Surrogate-model predictions

Cmcm FeAl6(001)/Im-3m V(110) stack
functional: ML-estimated r2SCAN+rVV10
work of separation: 3.82 J/m2

Fm-3m Pd(100) on P212121 BaGeO3(001)
functional: ML-estimated r2SCAN+rVV10
remark: this method failed a lab check: work of separation
work of separation: 0.96 J/m2

R-3m HgIn(11-20)/P6/mmm TiB2(10-12) stack
functional: ML-estimated r2SCAN+rVV10
work of separation: 2.24 J/m2

P6/mmm TaB2(10-11)/I-4 InPS4(100) stack
functional: ML-estimated r2SCAN+rVV10
remark: this method failed a lab check: work of separation
work of separation: 1.19 J/m2

P63/mmc Os(0001) on I-42d AgAlSe2(101)
functional: ML-estimated r2SCAN+rVV10
remark: this method failed a lab check: work of separation
work of separation: 1.78 J/m2

Pnnm CuSe2(010) on P63/mmc BaAgSb(10-10)
functional: ML-estimated r2SCAN+rVV10
remark: this method failed a lab check: work of separation
work of separation: 0.96 J/m2

I4/mcm Ir3Si(001) on P63/mmc Re(0001)
functional: ML-estimated r2SCAN+rVV10
work of separation: 5.81 J/m2

Pnma Nb2C(201) on P6/mmm MgB2(10-11)
functional: ML-estimated r2SCAN+rVV10
work of separation: 3.41 J/m2

P-3m1 Ti2O(0001)/Cmcm SrSn(010) stack
functional: ML-estimated r2SCAN+rVV10
work of separation: 1.54 J/m2

P2_1/m Ir4Si5(001)/Fd-3m MgRh2O4(100) stack
functional: ML-estimated r2SCAN+rVV10
remark: this method failed a lab check: work of separation
work of separation: 4.03 J/m2

P4_2/mnm MoO2(101)/R-3m KNdS2(10-14) stack
functional: ML-estimated r2SCAN+rVV10
remark: this method failed a lab check: work of separation
work of separation: 0.96 J/m2

I4/mmm TiH2(112)/Im-3 CoSb3(110) stack
functional: ML-estimated r2SCAN+rVV10
remark: this method failed a lab check: work of separation
work of separation: 1.98 J/m2

Pm-3m FeRh(110)/Pnma Sr2Si(001) stack
functional: ML-estimated r2SCAN+rVV10
remark: this method failed a lab check: work of separation
work of separation: 1.97 J/m2

Fm-3m Ag(100)/R-3m RbTmS2(10-14) stack
functional: ML-estimated r2SCAN+rVV10
remark: this method failed a lab check: work of separation
work of separation: 0.91 J/m2

Co(0001) on SrSnO3(001) (orthorhombic perovskite structure)
functional: ML-estimated r2SCAN+rVV10
remark: this method failed a lab check: a work of adhesion's change between two substrates
work of separation: 2.16 J/m2

Cmcm LaRh(001)/Pm-3m NdCd(100) stack
functional: ML-estimated r2SCAN+rVV10
work of separation: 2.21 J/m2

P4/mmm TiAl(001)/R-3m AgScO2(01-12) stack
functional: ML-estimated r2SCAN+rVV10
remark: this method failed a lab check: work of separation
work of separation: 3.04 J/m2

Pnma Cr3C2(001)/Pnma HfSi(110) stack
functional: ML-estimated r2SCAN+rVV10
work of separation: 3.58 J/m2

P6_3/mmc Ho(10-11)/Pnma MoGe2(001) stack
functional: ML-estimated r2SCAN+rVV10
work of separation: 3.61 J/m2

Fm-3m AcH2(111)/I-42d CdSnP2(110) stack
functional: ML-estimated r2SCAN+rVV10
remark: this method failed a lab check: work of separation
work of separation: 1.48 J/m2

P-3m1 Cs2PtC2(10-10)/I-42d CuGaS2(110) stack
functional: ML-estimated r2SCAN+rVV10
work of separation: 0.44 J/m2

P63/mcm Zr5Ge3(0001) on P-3m1 La2O2Se(0001)
functional: ML-estimated r2SCAN+rVV10
remark: this method failed a lab check: work of separation
work of separation: 1.73 J/m2

P42/nmc ZrO2(001) on R-3c LaAlO3(01-12)
functional: ML-estimated r2SCAN+rVV10
work of separation: 1.38 J/m2

Pnma Ni2Si(101) on Fd-3m Si(110)
functional: ML-estimated r2SCAN+rVV10
remark: this method failed a lab check: work of separation
work of separation: 3.22 J/m2